Machine-learning estimates, not calculations

Within ML-predicted HSE06, a pair made of a Cr interstitial and a Mg substitutional (Cr(i)–Mg(C)) in C [Fd-3m] is found to have a binding energy (positive if they attract) (Fermi level at the conduction band's bottom) of 2.14 eV. A pair made of S on the O site and Cl on the O site (S(O)–Cl(O)) in α-quartz GeO2 was studied in ML-estimated HSE06, where its binding energy (positive if they attract) (Cl_O(+1) + S_O(+1) → Cl_O–S_O(+2)) equals -0.3 eV. A pair made of Mn on the Al site and Ca on the Al site (Mn(Al)–Ca(Al)) in wurtzite AlN [P6_3mc] was studied in estimated HSE06, where its binding energy (positive if they attract) (Ca_Al(0) + Mn_Al(+2) → Ca_Al–Mn_Al(+2)) equals 0.37 eV. A pair made of a Fe interstitial and Ga on the Si site (Fe(i)–Ga(Si)) in α-quartz SiO2 [P3_221] was studied in ML-HSE06 (remark: shallow levels aren't counted), where its transition level above valence band (+1/0) equals 3 eV. Within ML-estimated HSE06, a vacancy of Zn next to interstitial Cr in wurtzite ZnO [P63mc] (remark: shallow levels aren't counted) is found to have a transition level above valence band (+1/0) of 1.17 eV. A pair made of Ti on the Al site and Be on the Al site (Ti(Al)–Be(Al)) in rhombohedral LaAlO3 was studied in ML-predicted HSE06 (remark: shallow levels aren't counted), where its transition level above valence band (+2/+1) equals 0.41 eV. A pair made of Pd on the C site and O on the C site (Pd(C)–O(C)) in 4H-SiC was studied in ML-HSE06, where its binding energy (positive if they attract) (between neutral defects) equals 2.43 eV. A pair made of Sn on the Ge site and Ag on the Si site (Sn(Ge)–Ag(Si)) in zinc-blende Si0.5Ge0.5 [F-43m] (alloy in an ordered configuration) was studied in surrogate HSE06, where its binding energy (positive if they attract) (Ag_Si(-2) + Sn_Ge(0) → Ag_Si–Sn_Ge(-2)) equals 0.1 eV. Within surrogate HSE06, a pair made of Mg on the Zn site and La on the Zn site (Mg(Zn)–La(Zn)) in cubic ZnS is found to have a binding energy (positive if they attract) (La_Zn(+1) + Mg_Zn(0) → La_Zn–Mg_Zn(+1)) of 0.06 eV. Within ML-r2SCAN, interstitial Co diffusion in ZnSe [F-43m] (zinc-blende, +2 charge state) is found to have a migration barrier of 0.42 eV. A pair made of Na on the Ga site and Be on the Ga site (Na(Ga)–Be(Ga)) in hexagonal GaN was studied in estimated HSE06, where its binding energy (positive if they attract) (Fermi level at mid-gap) equals -0.38 eV. A pair made of a Mn interstitial and Si on the O site (Mn(i)–Si(O)) in α-Al2O3 was studied in ML-predicted HSE06 (remark: shallow levels aren't counted), where its transition level above valence band (-2/-3) equals 7.99 eV.